A fitted model's guesses for real and hypothetical materials:

crystal, space group, method, R at λ = 450 nm [%]
Sr2Nb4Cu3SnB9, "P4/mmm, tetragonal", ML-DFT (r2SCAN), 46.8
CaY2CBi, "P4/mmm, tetragonal", ML-DFT (r2SCAN), 35.6
Ti4Nb2In3Mo3, P63/mmc, ML-DFT (r2SCAN), 54.1
Ti9Cu31Ag9Sn2W, "R3m, rhombohedral", ML-DFT (r2SCAN), 55.3
STiRh, "Cmcm, orthorhombic", ML-DFT (r2SCAN), 49.2
FeIrB2, Amm2, ML-DFT (r2SCAN), 48.3
Y8RuAg2, Immm, ML-DFT (r2SCAN), 48.3
LaCrNiC2, "I-4m2, tetragonal", ML-DFT (r2SCAN), 42.8